ML-DFT-r2SCAN gives Mo3C2H (space group #187) an ω_p of 5.69 eV. ML-DFT-r2SCAN gives Cr2Ni9As (space group P-1) an ω_p of 2.11 eV. ML-DFT-r2SCAN predicts that Co2Ni5Pd4 (space group C2/m) has an ω_p of 5.33 eV. ML-DFT-r2SCAN gives intermetallic VFe4Pt5 (space group #123) an ω_p of 5.11 eV.